Surrogate-model predictions

Within estimated HSE06, one F atom in place of a host C atom next to one Mg atom in place of a host Si atom in 4H-SiC is found to have an equilibrium binding energy at the valence band's top of 2.17 eV.

Within ML-predicted HSE06, an extra, interstitial carbon atom paired with a fluorine interstitial in monoclinic HfO2 is found to have a binding energy (positive if they attract) (Fermi level at the conduction band's bottom) of -0.22 eV.